Within ML-r²SCAN, orthorhombic Mn3LaN5 [P212121] (calculated at 300 K) is found to have a lattice thermal conductivity including grain-boundary scattering (100 nm grains) of 2.79 W/mK.
Within ML-r²SCAN, cubic Ge7SiF32 [I-43m] (calculated at 300 K) is found to have a lattice thermal conductivity including grain-boundary scattering (100 nm grains) of 0.70 W/mK.
Within ML-r²SCAN, Ti3GeO8 [I-42m] (at 300 K) is found to have a lattice thermal conductivity including grain-boundary scattering (100 nm grains) of 4.7 W/mK.
Within ML-r²SCAN, CsScS2 [R-3m] (at 300 K) is found to have a lattice thermal conductivity including grain-boundary scattering (100 nm grains) of 2.78 W/mK.
Within ML-r²SCAN, rhombohedral CrNd6O12 [R-3] (calculated at 300 K) is found to have a lattice thermal conductivity including grain-boundary scattering (100 nm grains) of 2.14 W/mK.
monoclinic GeYScTe4 [P2/m] (calculated at 300 K) was studied in ML-r2SCAN+rVV10, where its lattice thermal conductivity including grain-boundary scattering (100 nm grains) equals 1.23 W/mK.
Within ML-r2SCAN+rVV10, triclinic Ga3Tl6Mg6As9P4 [P1] (calculated at 300 K) is found to have a lattice thermal conductivity including grain-boundary scattering (100 nm grains) of 1.51 W/mK.
orthorhombic CoBaF4 [Cmc21] (calculated at 300 K) was studied in ML-r²SCAN, where its lattice thermal conductivity including grain-boundary scattering (100 nm grains) equals 1.28 W/mK.
triclinic LaSr2PO6 [P-1] (calculated at 300 K) was studied in ML-r²SCAN, where its lattice thermal conductivity including grain-boundary scattering (100 nm grains) equals 1.63 W/mK.
tetragonal ZnMgSi2P4 [I-4] (calculated at 300 K) was studied in ML-r2SCAN+rVV10, where its lattice thermal conductivity including grain-boundary scattering (100 nm grains) equals 6.9 W/mK.
orthorhombic MgK2S2 [Ibam] (calculated at 300 K) was studied in ML-r2SCAN+rVV10, where its lattice thermal conductivity including grain-boundary scattering (100 nm grains) equals 1.51 W/mK.
Within ML-r2SCAN+U, trigonal KGeS2O8 [P-3] (calculated at 300 K) is found to have a lattice thermal conductivity including grain-boundary scattering (100 nm grains) of 1.34 W/mK.
Within ML-r2SCAN+U, AlCd3Cu6Mo5O21 [P2] (at 300 K) is found to have a lattice thermal conductivity including grain-boundary scattering (100 nm grains) of 1.49 W/mK.
Within ML-r²SCAN, orthorhombic MnCaSiO4 [Pnma] (calculated at 300 K) is found to have a lattice thermal conductivity including grain-boundary scattering (100 nm grains) of 3.48 W/mK.
monoclinic Ga2AgAsS2 [P21/m] (calculated at 300 K) was studied in ML-r2SCAN+rVV10, where its lattice thermal conductivity including grain-boundary scattering (100 nm grains) equals 1.26 W/mK.
Within ML-r²SCAN, CdCuF4 [Cmc21] (at 300 K) is found to have a lattice thermal conductivity including grain-boundary scattering (100 nm grains) of 1.75 W/mK.
Within ML-r2SCAN+rVV10, monoclinic PdBa6S5 [C2/m] (calculated at 300 K) is found to have a lattice thermal conductivity including grain-boundary scattering (100 nm grains) of 2.19 W/mK.
Within ML-r²SCAN, triclinic Be2AsN3 [P-1] (calculated at 300 K) is found to have a lattice thermal conductivity including grain-boundary scattering (100 nm grains) of 21.8 W/mK.
Within ML-r²SCAN, triclinic ScEuGe2O7 [P-1] (calculated at 300 K) is found to have a lattice thermal conductivity including grain-boundary scattering (100 nm grains) of 2.64 W/mK.
Within ML-r²SCAN, monoclinic InLa2B3SO12 [P21] (calculated at 300 K) is found to have a lattice thermal conductivity including grain-boundary scattering (100 nm grains) of 1.82 W/mK.
BeCdSi2P4 [I-4] (at 300 K) was studied in ML-r²SCAN, where its lattice thermal conductivity including grain-boundary scattering (100 nm grains) equals 6.9 W/mK.
rhombohedral UNb2Ba4O12 [R3m] (calculated at 300 K) was studied in ML-r²SCAN, where its lattice thermal conductivity including grain-boundary scattering (100 nm grains) equals 1.57 W/mK.
monoclinic SbBCr2S6 [P21/m] (calculated at 300 K) was studied in ML-r²SCAN, where its lattice thermal conductivity including grain-boundary scattering (100 nm grains) equals 3.94 W/mK.
Within ML-r²SCAN, monoclinic Al2CaSr2P4 [C2/m] (calculated at 300 K) is found to have a lattice thermal conductivity including grain-boundary scattering (100 nm grains) of 2.73 W/mK.
Within ML-r²SCAN, orthorhombic Pb2SbF7 [Cmc21] (calculated at 300 K) is found to have a lattice thermal conductivity including grain-boundary scattering (100 nm grains) of 0.68 W/mK.
triclinic Bi12Gd4CaSr3O36 [P-1] (calculated at 300 K) was studied in ML-r²SCAN, where its lattice thermal conductivity including grain-boundary scattering (100 nm grains) equals 1.28 W/mK.
rhombohedral Bi4S3Se3 [R3m] (calculated at 300 K) was studied in ML-r2SCAN+rVV10, where its lattice thermal conductivity including grain-boundary scattering (100 nm grains) equals 1.20 W/mK.
orthorhombic GeNi2O5 [Pmmn] (calculated at 300 K) was studied in ML-r2SCAN+U, where its lattice thermal conductivity including grain-boundary scattering (100 nm grains) equals 8.4 W/mK.
hexagonal scandium phosphide [P-62m] (calculated at 300 K) was studied in ML-r²SCAN, where its lattice thermal conductivity including grain-boundary scattering (100 nm grains) equals 13.2 W/mK.
trigonal Co3V2Ta4Sr9O27 [P-3m1] (calculated at 300 K) was studied in ML-r2SCAN+U, where its lattice thermal conductivity including grain-boundary scattering (100 nm grains) equals 2.52 W/mK.
triclinic Pd2LaCaF10 [P-1] (calculated at 300 K) was studied in ML-r²SCAN, where its lattice thermal conductivity including grain-boundary scattering (100 nm grains) equals 1.43 W/mK.
monoclinic WK2O3 [P21/c] (calculated at 300 K) was studied in ML-r²SCAN, where its lattice thermal conductivity including grain-boundary scattering (100 nm grains) equals 1.16 W/mK.